Estimated by a model fitted to DFT

At the ML-estimated HSE level, substitutional bismuth neighboring substitutional indium in C (space group Fd-3m, No. 227) shows a binding energy (positive if they attract) (Bi_C(+1) + In_C(+1) → Bi_C–In_C(+2)) of 1.84 eV.

At the ML-predicted HSE level, Nb on Si's site next to Y on Si's site in β-Si3N4 (space group P63/m) shows a binding energy (positive if they attract) (Nb_Si(+1) + Y_Si(0) → Nb_Si–Y_Si(+1)) of 0.45 eV.

According to ML-predicted HSE, In on Ge's site next to Se on Ge's site in diamond-cubic Ge (space group Fd-3m) has a binding energy (positive if they attract) (Fermi level at the valence band's top) of 1.11 eV.

At the estimated HSE level, aluminum-site iron neighboring oxygen-site nitrogen in corundum (Al2O3) (remark: shallow levels aren't counted) shows a transition level above valence band (+4/+3) of 0.32 eV.

At the surrogate HSE level, silicon-site phosphorus neighboring silicon-site sulfur in 4H-SiC (space group P6_3mc, No. 186) shows a binding energy (positive if they attract) (Fermi level at mid-gap) of -0.66 eV.

According to surrogate HSE, oxygen-site selenium neighboring hafnium-site zirconium in monoclinic HfO2 (space group P2_1/c, No. 14) (remark: shallow levels aren't counted) has a transition level above valence band (0/-1) of 5.34 eV.

At the ML-HSE level, zirconium-site beryllium neighboring zirconium-site germanium in monoclinic ZrO2 (remark: shallow levels aren't counted) shows a transition level above valence band (-2/-4) of 4.01 eV.

According to estimated HSE, Re on Ga's site next to a vacancy of Ga in zinc-blende GaAs (space group F-43m) (remark: shallow levels aren't counted) has a transition level below conduction band (+1/0) of 1.29 eV.

At the surrogate HSE level, As on In's site next to Sn on In's site in zinc-blende InP (space group F-43m) (remark: shallow levels aren't counted) shows a transition level above valence band (+3/+2) of 0.31 eV.

According to ML-HSE, Mn on Ga's site next to Zn on Ga's site in wurtzite GaN (space group P63mc) (remark: shallow levels aren't counted) has a transition level below conduction band (0/-1) of 1.87 eV.

According to estimated HSE, silicon-site nitrogen neighboring an oxygen interstitial in zinc blende SiGe (alloy in an ordered configuration) has a binding energy (positive if they attract) (N_Si(-1) + O_i(0) → N_Si–O_i(-1)) of 0.79 eV.

According to surrogate HSE, Al on Si's site next to interstitial Ni in Si2N2O (space group Cmc21) (remark: shallow levels aren't counted) has a transition level above valence band (+1/0) of 1.16 eV.

At the ML-estimated HSE level, scandium-site hafnium neighboring scandium-site phosphorus in bixbyite Sc2O3 (remark: shallow levels aren't counted) shows a transition level above valence band (+3/+1) of 3.63 eV.

At the surrogate HSE level, oxygen-site selenium neighboring magnesium-site tin in MgO shows a binding energy (positive if they attract) (Se_O(+2) + Sn_Mg(+2) → Se_O–Sn_Mg(+4)) of -1.42 eV.

According to surrogate r²SCAN, Zn migration by the vacancy mechanism in Ir (space group Fm-3m) (fcc, on Ir's site, paired with a vacancy of Ir) has a migration barrier of 2.34 eV.

At the surrogate HSE level, zinc-site scandium neighboring a chromium interstitial in ZnO shows a binding energy (positive if they attract) (Sc_Zn(+1) + Cr_i(+2) → Sc_Zn–Cr_i(+3)) of -1 eV.

According to surrogate HSE, oxygen-site carbon neighboring cerium-site gallium in ceria (CeO2) (space group Fm-3m, No. 225) (remark: shallow levels aren't counted) has a transition level above valence band (+5/+3) of 1.8 eV.

According to estimated HSE, germanium-site hafnium neighboring a sodium interstitial in α-quartz GeO2 (space group P3_121, No. 152) has a binding energy (positive if they attract) (Hf_Ge(0) + Na_i(-1) → Hf_Ge–Na_i(-1)) of 0.59 eV.

At the ML-HSE level, hafnium-site indium neighboring a hafnium-site vacancy in hafnon (HfSiO4) (remark: shallow levels aren't counted) shows a transition level above valence band (+1/0) of 0.74 eV.

At the ML-predicted HSE level, Se on O's site next to interstitial Na in α-quartz SiO2 (space group P3221) (remark: shallow levels aren't counted) shows a transition level above valence band (+1/-1) of 6.19 eV.

At the ML-predicted r²SCAN level, Pd migration by the interstitial mechanism in ZnS (space group F-43m) (zinc-blende, charge 0) shows a migration barrier of 0.59 eV.

According to surrogate HSE, Al on Si's site next to interstitial Be in diamond cubic Si (space group Fd-3m) has a binding energy (positive if they attract) (between neutral defects) of 1.22 eV.

According to ML-predicted HSE, C on O's site next to Sb on Hf's site in HfZrO4 (space group Pc) (an ordered alloy) has a binding energy (positive if they attract) (between neutral defects) of 2.47 eV.

According to surrogate HSE, Mo on Ga's site next to Ti on Ga's site in beta-Ga2O3 (space group C2/m) (remark: shallow levels aren't counted) has a transition level above valence band (+4/+3) of 1.04 eV.

At the ML-estimated HSE level, N on S's site next to Sn on Mo's site in 2H-MoS2 (space group P63/mmc) shows a binding energy (positive if they attract) (Fermi level at mid-gap) of -0.02 eV.

According to ML-estimated HSE, tungsten-site hafnium neighboring selenium-site oxygen in 2H-WSe2 (space group P6_3/mmc, No. 194) has a binding energy (positive if they attract) (Hf_W(-2) + O_Se(0) → Hf_W–O_Se(-2)) of 0.49 eV.

According to ML-HSE, a nickel interstitial neighboring a nickel interstitial in GaP (remark: shallow levels aren't counted) has a transition level above valence band (+1/0) of 0.54 eV.

At the estimated HSE level, oxygen-site silicon neighboring oxygen-site tellurium in bixbyite In2O3 shows a binding energy (positive if they attract) (Si_O(+4) + Te_O(0) → Si_O–Te_O(+4)) of 0.86 eV.

At the estimated HSE level, Al on B's site next to P on N's site in BN (space group F-43m) shows a binding energy (positive if they attract) (Al_B(0) + P_N(0) → Al_B–P_N(0)) of -0.91 eV.

According to ML-estimated HSE, Sn on Ga's site next to interstitial Na in CuAu-I ordered InGaAs2 (space group P-4m2) (an ordered alloy) has a binding energy (positive if they attract) (between neutral defects) of -0.29 eV.

At the ML-HSE level, oxygen-site chlorine neighboring a hydrogen interstitial in A-La2O3 shows a binding energy (positive if they attract) (Cl_O(0) + H_i(-1) → Cl_O–H_i(-1)) of 0.25 eV.

At the ML-r²SCAN level, the oxygen–vacancy pair moving on the silicon sublattice in fluorite-type CoSi2 shows a migration barrier of 1.88 eV.